Estimates, from a fitted model

For each compound: ML-estimated band gap [eV]; ML-estimated volume per atom [Å³/atom]; ML-estimated point of fusion [K]; ML-estimated high-frequency dielectric constant
Ag5P2RbSe8 is 1.81 25.3 873 6.7
Ag3As3Cd3Se10Zn is 1.51 24.8 841 8.0
Ba2Nb3O10Rb is 3.26 15.05 1703 4.34
Ga2ZnTeS2Se is 2.63 24.0 1305 6.4
hexagonal WSe1.71Te0.29 (P6_3/mmc) is 1.50 21.1 1611 12.8
GeLi1.98N0.02O5V is 2.44 10.66 1471 3.33
SrLi0.92Na0.08BO3 is 6.44 11.59 1515 2.78
Cs0.9Rb0.1GaS2 is 3.82 29.6 1167 3.85
orthorhombic Br3CuH4N (Pnma) is 2.55 15.96 473 3.56
monoclinic BaMgS4Sn (P2_1/m) is 2.75 26.6 1336 4.68
Na2In2Si0.7Ge0.3S6 is 3.22 24.8 1038 4.30
GdO8Pr3Se is 4.19 14.91 1948 4.18
MoS0.25Se1.75 is 1.58 19.83 1455 13.5
CsPbBr0.98Cl2.02 is 2.71 36.1 795 3.86
BaH6O4 is 5.97 9.78 674 2.61
Cs3Cu2I10Sb5 is 1.33 40.1 620 6.2